Properties predicted by machine learning for possibly hypothetical materials.

Within ML-r2SCAN, BaTi$_4$(AsO$_4$)$_6$ (space group R-3, no. 148) (300 K) is found to have a percentage contribution of tunneling to thermal conductivity of 42.6.